Surrogate-model predictions (not calculations).

C28H16Br4O2S2 (P-1, No. 2)
functional: ML-r2SCAN with spin–orbit coupling
band gap Eg including spin-orbit coupling (r2SCAN): 2.5 eV

Ag3CdI3 (C2/m)
functional: ML-r2SCAN with spin–orbit coupling
band gap Eg including spin-orbit coupling (r2SCAN): 1.2 eV

PtP4F12 (I-43m, No. 217)
functional: ML-r2SCAN with spin–orbit coupling
band gap Eg including spin-orbit coupling (r2SCAN): 5.4 eV

Te11H9Cl2N3O (P-1, No. 2)
functional: ML-r2SCAN with spin–orbit coupling
band gap Eg including spin-orbit coupling (r2SCAN): 0.9 eV